According to ML-r2SCAN, Rb2Ti3SnMoO11 (Pm) has a mean lattice thermal conductivity with one isotope of each element at 300 K by the Boltzmann equation in r2SCAN of 2.2 W/(m K). At the ML-r2SCAN level, a neutral Bi vacancy in Lu3BiS7 (P-1) (Bi-rich) shows a formation energy of 3.4 eV.